# Predictions of a model fitted to DFT for materials that may not exist (not calculations)

| formula | symmetry | functional | absorption of a small sphere in water (700 to 1350 nm) [μm²/μm³] |
|---|---|---|---|
| Sc4C2I5 | Immm | ML-r2SCAN+rVV10 | 3.4 |
| AgFeIr2 | Pmmm | ML-r2SCAN | 2.7 |
| HfFeLiB2 | C2 | ML-r2SCAN | 5.0 |
| Ba2In3Pd2Pt3 | I4mm | ML-r2SCAN | 5.8 |
| WAs | P6_3/mmc | ML-r2SCAN | 5.6 |
| Ac5CuIn4 | P4/mmm | ML-r2SCAN | 4.7 |
| ScIr6MnP3 | P-6 | ML-r2SCAN | 4.0 |
| Ba2Co5Ga3 | P-4m2 | ML-r2SCAN | 5.6 |
| Sr2LaMg2In2Pd7 | P-6m2 | ML-r2SCAN | 6.0 |
| La3AgPtS | R-3c | ML-r2SCAN | 7.9 |
| Ca5Y3Ni2Pt10 | P4/mmm | ML-r2SCAN+rVV10 | 4.5 |
| Ti2AlSi | Pmmn | ML-r2SCAN | 5.0 |
| Zr2RuZnC | P4/mmm | ML-r2SCAN | 5.5 |
| Ga3Pt | Pm-3m | ML-r2SCAN | 3.0 |
| LaScIn6 | P4/mmm | ML-r2SCAN | 3.4 |
| NbRh2In | Ama2 | ML-r2SCAN | 3.6 |
| Ga5Fe5TeRuAu4 | I4mm | ML-r2SCAN | 4.4 |
| Fe2AuSn | P-4 | ML-r2SCAN | 5.1 |
| CaGaIn5 | P4/mmm | ML-r2SCAN | 2.4 |
| Ca2Au9Ge | P4/mmm | ML-r2SCAN | 3.9 |
| Mg6Au2Zn | C2/m | ML-r2SCAN | 2.1 |
| Ta5ZnAs5 | P4/mmm | ML-r2SCAN | 4.9 |
| BaZrSe3 | P6_3/mmc | ML-r2SCAN+rVV10 | 3.8 |
| ScLi2 | I4/mmm | ML-r2SCAN | 6.6 |